# A fitted model's guesses for known or invented materials

compound, theory, remark, unrelaxed work of separation [J/m²]
"film of crystalline PtN on Al2O3, interfacial oxygen 4.5 nm⁻²", ML-r2SCAN meta-GGA, a learned potential made the glass, 2.26
"film of crystalline YZrN2 on HfO2, interfacial oxygen 2 nm⁻²", ML-r2SCAN meta-GGA, a learned potential made the glass, 3.87
Mo3Sc on amorphous ZrO2, ML-r2SCAN meta-GGA, a learned potential made the glass, 3.87
film of FePd on HfO2, ML-r2SCAN meta-GGA, a learned potential made the glass, 1.34
Mg3Ni on amorphous SiO2, ML-r2SCAN meta-GGA, a learned potential made the glass, 1.07
film of AlIn on HfO2, ML-r2SCAN meta-GGA, a learned potential made the glass, 1.37
film of crystalline Hf3Ta on HfO2, ML-r2SCAN meta-GGA, a learned potential made the glass, 4.02
film of crystalline TaZr on ZrO2, ML-r2SCAN meta-GGA, a learned potential made the glass, 4.05
"film of crystalline Re on HfO2, interfacial oxygen 4.5 nm⁻²", ML-r2SCAN meta-GGA, a learned potential made the glass, 2.01
film of Ru3Zr on SiO2, ML-r2SCAN meta-GGA, a learned potential made the glass, 1.69
crystalline Ru3Pt on amorphous Al2O3 with 4.5 O/nm² between them, ML-r2SCAN meta-GGA, a learned potential made the glass, 1.43
film of Pb3Al on Al2O3, ML-r2SCAN meta-GGA, a learned potential made the glass, 0.49
largely disordered Hf3Ca on amorphous Al2O3, ML-r2SCAN meta-GGA, a learned potential made the glass, 4.30
crystalline Mo3NbN4 on amorphous Al2O3, ML-r2SCAN meta-GGA, a learned potential made the glass, 1.53
film of crystalline ZrBiN2 on Al2O3, ML-r2SCAN meta-GGA, a learned potential made the glass, 1.15
Os3Ta on amorphous ZrO2 with 2 O/nm² between them, ML-r2SCAN meta-GGA, a learned potential made the glass, 3.21
film of Sr3Ba on Al2O3, ML-r2SCAN meta-GGA, a learned potential made the glass, 2.50
film of PtCa on SiO2, ML-r2SCAN meta-GGA, a learned potential made the glass, 1.74
"film of crystalline NiPt on ZrO2, interfacial oxygen 7 nm⁻²", ML-r2SCAN meta-GGA, a learned potential made the glass, 2.01
film of crystalline Rh3Nb on Al2O3, ML-r2SCAN meta-GGA, a learned potential made the glass, 2.37
"film of Pb3Pt on HfO2, interfacial oxygen 4.5 nm⁻²", ML-r2SCAN meta-GGA, a learned potential made the glass, 2.13
film of crystalline TiW on Al2O3, ML-r2SCAN meta-GGA, a learned potential made the glass, 3.61
crystalline RuV on amorphous Al2O3, ML-r2SCAN meta-GGA, a learned potential made the glass, 2.77
Ta3Re on amorphous HfO2, ML-r2SCAN meta-GGA, a learned potential made the glass, 3.41